Surrogate-model predictions for known or invented materials.

ML-r²SCAN and HSE06 predicts that AgSe2O7 [P-1] has a static dielectric constant of 7. ML-r²SCAN+rVV10 gives monoclinic PaBe2GaBr3Cl6 [C2/c] an average electron effective mass of 26 m0. ML-r²SCAN+rVV10 with HSE06 band edges gives the zinc tungstate (110)/rhombohedral barium titanate (11-20) heterojunction a valence band offset (ZnWO4 relative to BaTiO3) of -0.7 eV. ML-r²SCAN+rVV10 gives a (001)-oriented surface of orthorhombic Ho3Ag6Sn5 [Immm] a work function Φ of 4.2 eV. ML-HSE06 + spin-orbit coupling predicts that the tin/SiGe (68.75% Ge) heterojunction, strained to Si0.75Ge0.25 (001) (remark: this method failed a lab check) has a conduction band offset (Si0.3125Ge0.6875 relative to Sn) of 0.0 eV. ML-r²SCAN gives Fr3TiMn2O7 [C2/c] a static dielectric constant of 11. ML-r²SCAN+U gives triclinic TlMn(RhO3)2 [P-1] a hole effective mass of 2.6 m0. an ML model of the study of a defect (r²SCAN+rVV10, against HSE06's band edges) predicts that F_{Se} in cubic Sc2GeSe4 [Fd-3m] (remark: further charges may be stable) has an E_form (mid-gap Fermi level, growth conditions favoring the defect) of 1.4 eV.